Estimated by a model fitted to DFT

When the N_O-V_Hf associate in ordered Hf0.5Zr0.5O2 (Pc) (ordered mixed crystal) is calculated with ML-estimated DFT-HSE06, the pairing energy (> 0 is attractive) for N_O^{•} + V_Hf′ → (N_O–V_Hf)^{×} is 4.47 eV.
We ran ML-DFT-HSE06 on the Sc_Ga-O_i associate in zinc-blende GaSb and found that its pairing energy (> 0 is attractive) for neutral defects is 0.3 eV.
When Si on O's site next to interstitial H in InGaZnO4 (P2/m) (an ordered alloy) is calculated with estimated DFT-HSE06, the pairing energy (> 0 is attractive) for Si_O^{••••••} + H_i^{•} → (Si_O–H_i)^{•••••••} is -1.42 eV.
We ran ML-predicted DFT-HSE06 on the Fe_Al-Ga_Al associate in corundum (Al2O3) and found that its pairing energy (> 0 is attractive) for neutral defects is 0 eV.
We ran ML-predicted DFT-HSE06 on the Be_i-Cl_i associate in wurtzite GaN and found that its pairing energy (> 0 is attractive) for Fermi level in the middle of the gap is -0.17 eV.
We ran ML-estimated DFT-HSE06 on the Bi_Ge-Co_i associate in α-Ge and found that its pairing energy (> 0 is attractive) for Bi_Ge^{•} + Co_i^{•} → (Bi_Ge–Co_i)^{••} is -0.34 eV.
When Y on Zr's site next to Zn on Zr's site in monoclinic ZrO2 (P21/c) is calculated with surrogate DFT-HSE06, the pairing energy (> 0 is attractive) for Y_Zr′ + Zn_Zr^{×} → (Y_Zr–Zn_Zr)′ is 0.75 eV.
We ran ML-predicted DFT-HSE06 on La on Hf's site next to P on Hf's site in monoclinic HfO2 (P21/c) and found that its pairing energy (> 0 is attractive) for neutral defects is 4.4 eV.
We ran ML-estimated DFT-HSE06 on Cl on O's site next to a vacancy of Mg in MgO (Fm-3m) and found that its pairing energy (> 0 is attractive) for Cl_O^{•} + V_Mg′′ → (Cl_O–V_Mg)′ is 2.06 eV.
We ran ML-DFT-HSE06 on the Be_Si-Ni_i associate in 4H-SiC and found that its pairing energy (> 0 is attractive) for Be_Si′′ + Ni_i^{×} → (Be_Si–Ni_i)′′ is 0.96 eV.
We ran ML-estimated DFT-HSE06 on the Be_Hf-Zn_Hf associate in zircon-type HfSiO4 and found that its pairing energy (> 0 is attractive) for neutral defects is 1.24 eV.
We ran ML-predicted DFT-HSE06 on the Br_O-F_O associate in wurtzite BeO (P63mc) and found that its pairing energy (> 0 is attractive) for neutral defects is 2.84 eV.